## a-Ge₈Te₉₂
an ML model of a learned potential results
density: 5.7 g cm⁻³

## CrCuSrSe₃ (130) surface (space group Cmcm)
ML-vdW-DF-cx results
WF: 4.2 eV